Machine-learning estimates, not calculations

{"formula": "m-HfO2", "case": "complex of the N interstitial and an interstitial N atom at nearest-neighbour separation", "xc": "surrogate HSE06", "binding energy (attraction positive) for N_i(-3) + N_i(-3) → N_i–N_i(-6) [eV]": -1.05}
{"formula": "SiC", "sg": "P63mc", "case": "Zr_C–V_C pair [0], 4H", "xc": "estimated r2SCAN", "rate-limiting migration barrier [eV]": 5.16}